# A fitted model's guesses for possibly hypothetical materials (not calculations)

[ML-r2SCAN with HSE06 band edges] GaSb (001)–Sc5Sn3 interface (remark: this method failed a lab check): barrier height ΦBn = 0.2 eV
[ML-r2SCAN with HSE06 band edges] AlGaN2 (10-10)–Ca2N interface (remark: this method failed a lab check): barrier height ΦBn = 1.9 eV
[ML-r2SCAN with HSE06 band edges] GaAs (110)–ZrNi2Si2 interface (remark: this method failed a lab check): barrier height ΦBn = 0.6 eV
[ML-r2SCAN with HSE06 band edges] YB2 on β-Ga2O3(001) (remark: this method failed a lab check): barrier height ΦBn = 0.0 eV
[ML-r2SCAN with HSE06 band edges] Si (001)–Ta5As4 interface (remark: this method failed a lab check): barrier height ΦBn = 0.5 eV
[ML-r2SCAN with HSE06 band edges] LaIr5 on Si(110), with segregated Te (remark: this method failed a lab check): barrier height ΦBn = 0.4 eV
[ML-r2SCAN with HSE06 band edges] ZnSe (001)–LaB6 interface (remark: this method failed a lab check): barrier height ΦBn = 0.7 eV
[ML-r2SCAN with HSE06 band edges] Ge (111)–Mo3Si interface (remark: this method failed a lab check): barrier height ΦBn = 0.6 eV